Machine-learning estimates, not calculations

* Fm-3m ZrN(100) on P63/mmc La(0001): surrogate r2SCAN+rVV10 work of separation 2.05 J/m²
* Ca3AsN(100) covered by PaIr3(110): surrogate r2SCAN+rVV10 (remark: this method failed a lab check: work of separation) work of separation 2.8 J/m²
* SrMg2As2(10-11) covered by HfB2(11-20): surrogate r2SCAN+rVV10 (remark: this method failed a lab check: work of separation) work of separation 1.51 J/m²
* Pnma PdSi(101) on Pnma LaBO3(100): surrogate r2SCAN+rVV10 (remark: this method failed a lab check: work of separation) work of separation 0.93 J/m²
* Pmmn Cu3Al(100) on P63/mmc Sr(10-10): surrogate r2SCAN+rVV10 work of separation 1.82 J/m²
* CuInSe2(110) covered by LiI(110): surrogate r2SCAN+rVV10 work of separation 0.56 J/m²
* Pt3Te4(0001) covered by LaSn3(111): surrogate r2SCAN+rVV10 work of separation 0.98 J/m²
* SnO(001) covered by TiH2(101): surrogate r2SCAN+rVV10 (remark: this method failed a lab check: work of separation) work of separation 0.63 J/m²